Estimates for ideal, clean interfaces

| Compound | Functional | Remark | Result |
|---|---|---|---|
| Fm-3m Rh(100)/P6<sub>3</sub>/mmc Zr<sub>2</sub>N<sub>2</sub>S(0001) stack | ML-r2SCAN+rVV10 | this method failed a lab check: work of separation | separation work 2.8 J/m2 |
| Pa-3 PdAs<sub>2</sub>(100)/Pm-3m SrZrO<sub>3</sub>(100) stack | ML-r2SCAN+rVV10 | this method failed a lab check: work of separation | separation work 0.93 J/m2 |
| Fm-3m ScS(100) on Cmce BaB2Se6(001) | ML-r2SCAN+rVV10 | this method failed a lab check: work of separation | separation work 0.48 J/m2 |
| V(110) deposited on N-terminated Ta<sub>2</sub>N(−12−11) (ε-Fe2N structure) | ML-r2SCAN+rVV10 | this method has passed no lab check, and failed one on pairs that react | ideal work of separation (W<sub>sep</sub>) 4.73 J/m2 |
| P6<sub>3</sub>/mmc CuS(0001)/P6/mmm YGa<sub>2</sub>(0001) stack | ML-r2SCAN+rVV10 | - | separation work 4.32 J/m2 |
| C2/m CuAl(11-2)/P-3m1 SrZn<sub>2</sub>As<sub>2</sub>(10-11) stack | ML-r2SCAN+rVV10 | this method failed a lab check: work of separation | separation work 1.33 J/m2 |
| Fm-3m TaC(100)/P2<sub>1</sub>3 CoSi(111) stack | ML-r2SCAN+rVV10 | - | separation work 3.44 J/m2 |
| Pm-3m BaZrO<sub>3</sub>(110)/Fd-3m Ca<sub>2</sub>Ta<sub>2</sub>O<sub>7</sub>(110) stack | ML-r2SCAN+rVV10 | - | separation work 1.41 J/m2 |